formula; space group; case; method; remark; result
palladium(110)/single-layer antimonene; -; -; ML-r2SCAN+rVV10; -; rigid work of separation 3.1 J m-2
a-Al0.51Hf0.33Si0.16O1.5N0.17; -; -; ML-r2SCAN with HSE06's shift; "a learned potential made the glass; this method failed a lab check"; predicted E_Tauc 5.0 eV
InAs0.875P0.125/In0.75Ga0.25As heterojunction, strained to GaSb (110); -; -; ML-HSE06+SOC; this method failed a lab check; VBO (InAs0.875P0.125 relative to In0.75Ga0.25As) -0.1 eV
Zn6Pd5; Immm, no. 71; -; ML-r2SCAN; -; formation enthalpy -0.5 eV/atom
Zn12H8F4O14Pr2; C2/c; -; ML-r2SCAN+rVV10; -; effective mass (holes) 5 m_e
V5TlSe8; C2/m, no. 12; neutral vacancy on the thallium sublattice (v_{Tl}), Tl-rich growth conditions; ML-r2SCAN; -; E_form 0.8 eV
ZrCdO3; Pnma, no. 62; -; ML-r2SCAN; -; ε_s 57
In2ScLi2; I4/mmm, no. 139; -; ML-r2SCAN; -; predicted energy band gap 0.0 eV
Re2DySr4O12; R-3m, no. 166; -; ML-r2SCAN; -; plasma frequency 1.0 eV
Os3Tc2C; P-3m1, no. 164; -; ML-r2SCAN; -; plasma frequency 6.2 eV
iron(110) deposited on tantalum monoboride (101) (CrB type); -; -; ML-r2SCAN+rVV10; this method failed a lab check; interfacial work of separation 4.5 J m-2
TcUSr2As3P4; P1, no. 1; -; ML-r2SCAN; -; predicted energy band gap 0.0 eV